# Neural-network predictions for real and hypothetical materials (not simulated directly)

Calculations on beta-HNSr with ML-r²SCAN (remark: without LO-TO splitting) yield a highest Γ-point phonon frequency of 3378 1/cm.
With ML-r²SCAN, we obtain for Ag4BaCa2N4Sr (P-3m1) (remark: without LO-TO splitting) a highest Γ-point phonon frequency of 520 1/cm.
Calculations on BaMgMnO4 (P222) with ML-r2SCAN+U (remark: without LO-TO splitting) yield a highest Γ-point phonon frequency of 716 1/cm.
Calculations on CoSn(SO4)2 (P-1) with ML-r2SCAN+U (remark: without LO-TO splitting) yield a highest Γ-point phonon frequency of 1200 1/cm.
Calculations on Ag6Cl8Sr (P1) with ML-r²SCAN (remark: without LO-TO splitting) yield a highest Γ-point phonon frequency of 244 1/cm.
With ML-r²SCAN, we obtain for PtGeSe4 (P2/m) (remark: without LO-TO splitting) a highest Γ-point phonon frequency of 257 1/cm.
With ML-r2SCAN+U, we obtain for CaNb2O4 (Pnma) (remark: without LO-TO splitting) a highest Γ-point phonon frequency of 704 1/cm.
With ML-r²SCAN, we obtain for O4PtZn2 (P4322) (remark: without LO-TO splitting) a highest Γ-point phonon frequency of 658 1/cm.
Calculations on Y2Lu3Si15N25 (P4/mbm) with ML-r²SCAN (remark: without LO-TO splitting) yield a highest Γ-point phonon frequency of 1189 1/cm.
With ML-r2SCANh, we obtain for Be3GaMoN5 (P-1) (remark: without LO-TO splitting) a highest Γ-point phonon frequency of 979 1/cm.
Calculations on SrPtZn2 (Pnma) with ML-r²SCAN (remark: without LO-TO splitting) yield a highest Γ-point phonon frequency of 211 1/cm.
With ML-r²SCAN, we obtain for AsBaO6Rh (P312) (remark: without LO-TO splitting) a highest Γ-point phonon frequency of 688 1/cm.
With ML-r²SCAN, we obtain for Sr(IO3)2 (P-1) (remark: without LO-TO splitting) a highest Γ-point phonon frequency of 827 1/cm.
With ML-r²SCAN, we obtain for PdZn2 (Fd-3m) (remark: without LO-TO splitting) a highest Γ-point phonon frequency of 248 1/cm.
Calculations on CaNiPt (P42/mmc) with ML-r²SCAN (remark: without LO-TO splitting) yield a highest Γ-point phonon frequency of 271 1/cm.
With ML-r²SCAN, we obtain for Ba3MgO4 (Pmmm) (remark: without LO-TO splitting) a highest Γ-point phonon frequency of 482 1/cm.